# A fitted model's guesses for known or invented materials (not calculations)

- Sr3MnN4 in No. 1: ML-r2SCAN meta-GGA formation energy from the elements -0.9 eV atom⁻¹
- CaSi4Sn3O12 in Pmmn: ML-r2SCAN meta-GGA formation energy from the elements -2.6 eV atom⁻¹
- CuPO2 in Cmmm: ML-r2SCAN meta-GGA formation energy from the elements -1.3 eV atom⁻¹
- Zr4RhBi in No. 11: ML-r2SCAN meta-GGA formation energy from the elements -0.4 eV atom⁻¹
- Yb(NO2)(NO3)4 in No. 5: ML-r²SCAN+rVV10 formation energy from the elements -0.7 eV atom⁻¹
- FrRbB2Cl8 in No. 147: ML-r²SCAN+rVV10 formation energy from the elements -1.7 eV atom⁻¹
- BaLaO in No. 12: ML-r²SCAN+rVV10 formation energy from the elements -2.0 eV atom⁻¹
- CsHoO2 in No. 40: ML-r2SCAN meta-GGA formation energy from the elements -2.9 eV atom⁻¹
- MnTlSi2As5S8 in No. 62: ML-r²SCAN+rVV10 formation energy from the elements -0.4 eV atom⁻¹
- SrCaSbF2 in No. 107: ML-r2SCAN meta-GGA formation energy from the elements -3.0 eV atom⁻¹
- BeAl2SiN4 in Pna21: ML-r2SCAN meta-GGA formation energy from the elements -1.5 eV atom⁻¹
- Na4Y3MoO8 in No. 139: ML-r²SCAN+U formation energy from the elements -2.8 eV atom⁻¹